ML estimates for possibly hypothetical materials (not first-principles results)

We ran ML-r²SCAN on the (101) surface of Ag16Si7O20(PO4) in P1, triclinic and found that its surface formation energy is 0.60 J/m2.
When the Pt3Sn(111)/Ni2Si(210) interface is calculated with ML-r2SCAN+rVV10 (remark: this method failed a lab check), the W_sep is 3.38 J/m2.
We ran ML-r²SCAN on Sc6C2O3N in C2/m, monoclinic and found that its modulus of rigidity is 142 GPa.
We ran ML-r2SCAN+rVV10 on Lu3RhS6 in P-3m1, trigonal (at 300 K) and found that its lattice contribution to thermal conductivity in the isotopically pure limit is 5.1 W m-1 K-1.
When V2Ti4C3S3 in C2/c, monoclinic is calculated with ML-r²SCAN, the formation energy per atom is -1.23 eV per atom.
When BaCa2P14Au4 in P-4m2, tetragonal is calculated with ML-r²SCAN, the static dielectric constant κ is 16.7.
When CsCaAlF6 in Imma, orthorhombic is calculated with ML-r²SCAN, the effective mass of electrons is 0.54 m_e.
When Sr3TeO6(10-10) in R-3, rhombohedral (from the bulk band edges) is calculated with ML-HSE06, the ionisation energy is 5.49 eV.
We ran ML-HSE06 on BaLa2Nb2WO12 in C2/c and found that its estimated electronic band gap is 5.35 eV.
When Sr7SmBi16O48 in P-31m is calculated with ML-HSE06, the formation energy per atom is -1.31 eV per atom.
We ran ML-PBEsol+U on TaAsO4 in Cmcm, orthorhombic and found that its optical permittivity ε_opt is 4.90.
When cubic La2O3(110)/CoGa(110) is calculated with ML-r2SCAN+rVV10 (remark: this method failed a lab check), the W_sep is 1.04 J/m2.
We ran ML-r2SCAN+rVV10 with HSE06 band edges on the Ca2Si(001)/CaMg2Sb2(0001) heterojunction and found that its valence band step from CaMg2Sb2 to Ca2Si is 0.55 eV.
We ran ML-r2SCAN+rVV10 with HSE06 band edges on a film of Ni3S2(10-11) on ZnF2(100) (remark: this method failed a lab check) and found that its barrier height ΦBn is 1.26 eV.
When Cu interstitial migration in Cu3TaSSe3 in R3m, rhombohedral (ion charge: 1, path: the easiest) is calculated with ML-HSE06 on a learned potential's paths, the E_mig is 0.23 eV.
We ran ML-HSE06 on Bi2GeS4(11-20) in R3m, rhombohedral (from the bulk band edges) and found that its ionisation energy is 5.20 eV.
We ran ML-r2SCAN+rVV10 on Al33.1Ta4.9O62 glass (remark: a learned potential made the glass) and found that its formation energy per atom (E_form) is -3.19 eV per atom.
We ran ML-DD-RSH-CAM on the O vacancy (V_{O}) in BaFe(GeO3)2 in R-3c, rhombohedral (remark: further charges may be stable) and found that its acceptor level (1-/0) above Ev is 3.82 eV.
When MgHfGe3O9 in P-1 is calculated with ML-r²SCAN, the r2SCAN high-frequency relative permittivity is 3.82.
We ran ML-r2SCAN+U on NiN2O4(001) in P21/c, monoclinic (from the bulk band edges) and found that its ionisation energy is 7.45 eV.
We ran ML-r2SCAN on a learned potential's paths on Ag interstitial migration in Ag3AsSe4 in I-42m, tetragonal (path: the easiest) and found that its E_mig is 0.16 eV.
We ran ML-r2SCAN+rVV10 on Pb(111)/Te(10-10) (remark: this method failed a lab check) and found that its W_sep is 0.59 J/m2.
We ran ML-r²SCAN on Si24.4Al15O39.4N21.2 glass (remark: a learned potential made the glass) and found that its estimated bandgap energy with band tails included is 3.61 eV.
When Mg4SnBiSbTe4 in P1, triclinic is calculated with ML-r²SCAN, the formation energy per atom is -0.64 eV per atom.